Surrogate-model predictions

Task: estimate the surrogate r²SCAN+rVV10 result for MgAg (111)/SmSF (001) (remark: this method failed a lab check: work of separation).
Answer: work of separation 1.12 J m-2

Q: What does surrogate r²SCAN+rVV10 give for C2/c BiVO4(010) on Fm-3m BaSe(100)?
A: The work of separation is 0.56 J m-2.